formula, space group, functional, Young's modulus of elasticity [GPa]
SrPt2Al3, "P6/mmm, #191", ML-r2SCAN meta-GGA, 132
Ba2YPuO6, "I4/m, #87", ML-r²SCAN+U, 152
Cl3Ni7, "Amm2, #38", ML-r2SCAN meta-GGA, 61
Zr4AgSC2, "Amm2, #38", ML-r2SCAN meta-GGA, 192